Neural-network predictions (not simulated directly).

Formula; Space group; System; Method; Remark; Result
KMgPO4; P63; (11-20) surface; ML-RPBE; -; Ead of H using RPBE 0.7 eV
hydrogen sulfide; I41/acd; S-site F; ML-HSE06 hybrid DFT; further charges may be stable; (1+/0) charge transition level above the VBM 2.5 eV
MgSe2O6·6H2O; P-1; -; ML-r2SCAN+rVV10; without LO-TO splitting; highest-frequency Γ mode without LO–TO splitting 3739 cm-1
Eu3Sc3TaRh9; C2/m; -; ML-r2SCAN meta-GGA; -; plasma energy ħω_p 2.4 eV